Estimated by a model fitted to DFT

Task: estimate the ML-predicted r2SCAN+rVV10 result for tetragonal Zr5Te4(110) deposited on tetragonal Pt2Si(100).
Answer: work of separation 1.63 J/m²

Q: What does ML-predicted r2SCAN+rVV10 give for R3m GeTe(11-20) on R-3m KYS2(10-14)?
A: The work of separation is 0.48 J/m².